Bi2CuTiS5 [Cmc2_1, #36] | ML-HSE06 | estimated energy band gap: 0.09 eV
hafnium silicon oxynitride glass (Si/(Hf+Si) = 0.16, N/(N+O) = 0.16) | ML-r2SCAN with HSE06's shift (remark: a learned potential made the glass; this method failed a lab check) | estimated Tauc gap: 4.30 eV
OsMn2B4 [Immm, #71] | ML-r²SCAN (remark: without LO-TO splitting) | ω_max(Γ): 807 cm^-1
ScHf2N [P6_3/mmc, #194] | ML-r²SCAN | unscreened plasma frequency: 3.14 eV
TiNb3S6 [P6_322, #182] | ML-r²SCAN | modulus of rigidity (G): 72 GPa
Ce2TiO4Se [P4/mcc, #124] | ML-r2SCAN+U | modulus of rigidity (G): 57 GPa
Si0.26As0.36Se0.38 glass | ML-r2SCAN+D3 (remark: a learned potential made the glass) | form. energy: -0.15 eV per atom
(2 0 1) Ca2TiGeO6 surface [P4/mmm, #123] | ML-RPBE | RPBE Ead(CO): -0.36 eV